Estimates, from a fitted model

Columns: ML-estimated band gap [eV]; ML-estimated highest Raman-active frequency [cm⁻¹]; ML-estimated bulk modulus [GPa]
Se<sub>0.9</sub>S<sub>0.1</sub> = 1.96 366 14.8
GdTlGeS4 = 2.66 410 33.8
Mg0.98Fe0.02S = 4.39 268 77
strontium calcium oxide Sr<sub>0.75</sub>Ca<sub>0.25</sub>O<sub>2</sub> = 4.48 825 87
Si<sub>15</sub>BrO<sub>6</sub> = 1.52 775 50.0
zinc mercury telluride Zn<sub>0.97</sub>Hg<sub>0.03</sub>Te (F-43m, cubic) = 2.04 189 49.4
Cs3Sb0.12Bi1.88Cl9 = 3.07 298 13.8
SrCdGeSe4 (Ama2) = 2.48 291 35.3
Hf0.1Sn0.93Te = 0.26 79.2 39.2
NdCuSeO = 2.65 447 87
thallium silver selenide TlAg<sub>5</sub>Se<sub>3</sub> (P4<sub>2</sub>/mnm, tetragonal) = 0.55 194 49.9
tin indium sulfide Sn<sub>0.9</sub>In<sub>0.1</sub>S = 1.10 285 33.4
lanthanum bismuth sulfide La<sub>1.2</sub>Bi<sub>0.8</sub>S<sub>3</sub> = 1.22 310 60
potassium samarium zinc selenide K<sub>7</sub>Sm<sub>3</sub>Zn<sub>3</sub>Se<sub>11</sub> = 2.49 234 26.5
Te0.76Se0.24 = 0.65 177 20.1
Cs<sub>2</sub>LiNi<sub>0.03</sub>Fe<sub>0.97</sub>F<sub>6</sub> (Fm-3m, cubic) = 3.88 536 36.1
Zn0.96Co0.04Se (P63mc) = 2.76 240 65
aluminum gallium oxide Al<sub>0.68</sub>Ga<sub>1.32</sub>O<sub>3</sub> (R-3c, rhombohedral) = 6.16 754 226
Mn<sub>0.9</sub>Mg<sub>0.1</sub>SiN<sub>2</sub> = 3.69 964 183
Fe$_{2}$MgO$_{4}$Si = 3.06 888 126
CaZnS2 = 3.53 338 61
thallium indium gallium telluride TlIn<sub>0.95</sub>Ga<sub>0.05</sub>Te<sub>2</sub> = 0.76 187 20.3
samarium neodymium iron telluride Sm<sub>0.3</sub>Nd<sub>0.7</sub>FeTe<sub>3</sub> = 0.09 208 51
iron tin silver selenide Fe<sub>0.136</sub>Sn<sub>0.034</sub>AgSe<sub>2</sub> = 0.83 241 39.4